# Properties predicted by machine learning for materials that may not exist (not first-principles results)

Formula	Theory	Remark	Hole barrier from the first layer into the second [eV]
BaSn0.5Ti0.5O3/Ba0.5Pb0.5Zr0.5Sn0.5O3 heterojunction, strained to BaSnO3 (001)	an ML model of a dielectric-dependent hybrid + spin-orbit coupling	this method failed a lab check	-0.4
Ba0.5Pb0.5ZrO3/Ba0.5Sr0.5Hf0.75Sn0.25O3 heterojunction, strained to PrScO3 (001)	an ML model of a dielectric-dependent hybrid + spin-orbit coupling	this method failed a lab check	1.2
K0.5Na0.5TaO3/Ba0.5Sr0.5Zr0.75Sn0.25O3 heterojunction, strained to Ba0.5Sr0.5Zr0.75Sn0.25O3 (001)	an ML model of a dielectric-dependent hybrid + spin-orbit coupling	this method failed a lab check	0.5
β-Al0.75Ga1.25O3/β-Al0.25In0.5Ga1.25O3 heterojunction, strained to β-Al0.25Ga1.75O3 (−201)	an ML model of a dielectric-dependent hybrid + spin-orbit coupling	this method failed a lab check	-0.5
SrSnO3/K0.5Na0.5NbO3 on NdScO3(001)	an ML model of a dielectric-dependent hybrid + spin-orbit coupling	this method failed a lab check	-0.7
β-In0.5Ga1.5O3/β-Al0.25Ga1.75O3 heterojunction, strained to β-Al1.5In0.5O3 (−201)	an ML model of a dielectric-dependent hybrid + spin-orbit coupling	this method failed a lab check	0.3
β-Al0.25In0.5Ga1.25O3/β-In0.5Ga1.5O3 heterojunction, strained to β-Ga2O3 (001)	an ML model of a dielectric-dependent hybrid + spin-orbit coupling	this method failed a lab check	0.1
YInO3/NaSbO3 on Ca0.5Pb0.5SnO3(001)	an ML model of a dielectric-dependent hybrid + spin-orbit coupling	this method failed a lab check	0.7